Estimates, from a fitted model

# ML-estimated band-gap energy [eV]; ML-estimated Debye temperature [K]; ML-estimated Young's modulus [GPa]
AlCaAsO5: 5.64 560 160
C2/c LiSbS1.98O0.02: 1.35 250 41
TeCl2: 2.32 150 21
Cu3TaTe3.8Se0.2: 1.54 200 54
InMn0.8Ni0.2O3: 1.68 450 180
BaNb2Rh2O9: 1.76 390 150
YbGa3Fe4O12: 2.08 550 220
Tl0.99In0.9Sn0.01Se2: 1.31 150 36
Ca0.85Sr0.15Si2O5: 7.53 680 190
P21/c Mg0.04Zn0.96P2: 1.86 410 100
Pr2RbAgS4: 2.12 240 64
Pnma SnSe0.97Br0.03: 0.91 190 44
LaSb3Zn3: 0.07 240 72
Cs1.6K0.4ZrBr6: 3.48 130 18
NaYSe2: 3.23 270 65
AgBaInO3: 2.56 290 100
Sr2MgSi2S7: 4.04 320 57
Ru0.92Pt0.08PS: 1.08 540 270
Rb2Cs2Cl6: 3.75 120 12
CsNb3Se2O12: 3.48 320 80
NaSiInS4: 3.34 230 32
SnSe0.05S1.95: 2.14 230 52
S0.8Se0.2I: 1.99 120 14
EuCuSiS4: 1.77 270 63
Sm0.02Eu0.98NbO4: 4.55 410 170
Li3SI: 4.38 300 45
P321 KB(SeO4)2: 4.88 300 42
K2Ba11Hf2Fe6O25: 2.45 340 100
Na2GeAu: 0.71 200 39
Cs3Ga0.25Al0.75Cl6: 6.08 140 16
Cd0.04In0.96Se0.01As0.99: 0.51 240 68
Li5Nb5O27S6: 3.76 360 59